Neural-network predictions for real and hypothetical materials

When a Ga(010) coating on wurtzite-structured ZnO(10−10) is calculated with ML-r2SCAN+rVV10 (remark: this method failed a lab check), the work of interfacial separation per unit area is 1.42 J/m².
When a Li(110) coating on anti-CdI2-structured Ta<sub>2</sub>C(0001) is calculated with ML-r2SCAN+rVV10 (remark: this method failed a lab check), the work of interfacial separation per unit area is 2.32 J/m².